Machine-learning estimates, not calculations

Task: estimate the estimated HSE06 result for As diffusing interstitially in monoclinic hafnium oxide (P2₁/c) (+5 charge state).
Answer: migration barrier 2.86 eV

Task: estimate the ML-HSE06 result for a Si-site vacancy complexed with Ni at an interstitial site (V_Si–Niᵢ) in 4H-silicon carbide (remark: shallow levels aren't counted).
Answer: E(0/−) - E_VBM 1.5 eV

Q: What does estimated HSE06 give for a substitutional As impurity at the Al site complexed with a substitutional Si impurity at the Al site (AsAl–SiAl) in α-alumina (R3̄c)?
A: The pairing energy for neutral pair from neutral constituents (> 0 is attractive) is 2.17 eV.